1. Y on amorphous HfSiO4 with 2 O/nm² between them: ML-r2SCAN (remark: a learned potential made the glass) unrelaxed W_sep 3.34 J m-2
2. a-ZrO₂ covered by crystalline Ru₃Ti: ML-r2SCAN (remark: a learned potential made the glass) unrelaxed W_sep 3.15 J m-2